Estimated by a model fitted to DFT

With estimated r2SCAN meta-GGA, we obtain for migration of the tungsten interstitial in bulk 2H-molybdenum disulfide (+1 charge state) a migration barrier of 1.24 eV. With estimated r2SCAN meta-GGA, we obtain for migration of the rhenium interstitial in hexagonal boron nitride (-1 charge state) a migration barrier of 0.67 eV. Calculations on migration of the rhenium interstitial in ordered zinc-blende Si₀.₅Ge₀.₅ (neutral) with ML-estimated HSE06 hybrid DFT yield a migration barrier of 1.49 eV. With ML-estimated r2SCAN meta-GGA, we obtain for K migration by the interstitial mechanism in Cu2O (Pn-3m) (cuprite, charge +1) a migration barrier of 0.24 eV.